Estimated by a model fitted to DFT

We ran ML-estimated r²SCAN+rVV10 on the tetragonal Nb5Si3(100)/orthorhombic CsCuO(100) interface (remark: this method failed a lab check: work of separation) and found that its work of separation W_sep is 1.81 J/m2.
When the tetragonal MoB(001)/cubic C(111) interface is calculated with ML-estimated r²SCAN+rVV10 (remark: this method failed a lab check: work of separation), the work of separation W_sep is 5.29 J/m2.
When the cubic NiAl(110)/cubic LaPt2(100) interface is calculated with ML-estimated r²SCAN+rVV10, the work of separation W_sep is 2.88 J/m2.
We ran ML-estimated r²SCAN+rVV10 on the hexagonal Ho(0001)/hexagonal Pm(0001) interface and found that its work of separation W_sep is 2.25 J/m2.
We ran ML-estimated r²SCAN+rVV10 on the tetragonal TaAs(101)/hexagonal CdS(10-10) interface (remark: this method failed a lab check: work of separation) and found that its work of separation W_sep is 1.16 J/m2.
We ran ML-estimated r²SCAN+rVV10 on the cubic Ti3InN(110)/hexagonal Sr(10-10) interface and found that its work of separation W_sep is 1.94 J/m2.
We ran ML-estimated r²SCAN+rVV10 on the TiSi2(010) (Cmcm)/orthorhombic Ba2ZnSb2(010) interface (remark: this method failed a lab check: work of separation) and found that its work of separation W_sep is 1.1 J/m2.
We ran ML-estimated r²SCAN+rVV10 on the cubic NdMg2(111)/hexagonal FeSn(10-10) interface and found that its work of separation W_sep is 2.42 J/m2.
We ran ML-estimated r²SCAN+rVV10 on P4/mmm MnGa(001) on Pnma Cr3C2(001) and found that its work of separation W_sep is 5 J/m2.
When the cubic BP(110)/monoclinic BaBiO3(010) interface is calculated with ML-estimated r²SCAN+rVV10, the work of separation W_sep is 1.98 J/m2.
We ran ML-estimated r²SCAN+rVV10 on Ccce AuSn4(010) on I4/mcm Co2B(101) and found that its work of separation W_sep is 2.75 J/m2.
We ran ML-estimated r²SCAN+rVV10 on Cmce CoGe2(111) on R-3m LiPb(10-11) and found that its work of separation W_sep is 1.38 J/m2.
We ran ML-estimated r²SCAN+rVV10 on Pm-3m VIr3(100) on R-3m SrCN2(01-12) (remark: this method failed a lab check: work of separation) and found that its work of separation W_sep is 1.36 J/m2.
We ran ML-estimated r²SCAN+rVV10 on the tetragonal In(110)/cubic SmRh(110) interface and found that its work of separation W_sep is 1.95 J/m2.
We ran ML-estimated r²SCAN+rVV10 on P21/c Sr2B2O5(001) on F-43m GaP(110) and found that its work of separation W_sep is 1.14 J/m2.
When the cubic ZrRu(110)/cubic LuIr2(110) interface is calculated with ML-estimated r²SCAN+rVV10, the work of separation W_sep is 4.29 J/m2.
When the cubic LaRh2(110)/hexagonal LaCu2(10-11) interface is calculated with ML-estimated r²SCAN+rVV10, the work of separation W_sep is 2.8 J/m2.
When R-3m PdCoO2(01-12) on P-6m2 NbN(10-10) is calculated with ML-estimated r²SCAN+rVV10, the work of separation W_sep is 2.44 J/m2.
When P42/mnm Ti2N(111) on Fm-3m LiF(100) is calculated with ML-estimated r²SCAN+rVV10 (remark: this method failed a lab check: work of separation), the work of separation W_sep is 0.77 J/m2.
When the hexagonal ZnO(11-20)/cubic ZnSe(110) interface is calculated with ML-estimated r²SCAN+rVV10, the work of separation W_sep is 0.8 J/m2.
When the tetragonal LaOF(100)/monoclinic As2S3(010) interface is calculated with ML-estimated r²SCAN+rVV10, the work of separation W_sep is 0.69 J/m2.
We ran ML-estimated r²SCAN+rVV10 on I41/amd Sn(110) on F-43m AlSb(111)B (remark: this method failed a lab check: work of separation) and found that its work of separation W_sep is 1.04 J/m2.
When the MgF2(100)/V(110) interface is calculated with ML-estimated r²SCAN+rVV10 (remark: this method failed a lab check: a work of adhesion's change between two substrates), the work of separation W_sep is 0.81 J/m2.
When Pm-3m RuAl(110) on I-42d CuGaS2(110) is calculated with ML-estimated r²SCAN+rVV10 (remark: this method failed a lab check: work of separation), the work of separation W_sep is 2.16 J/m2.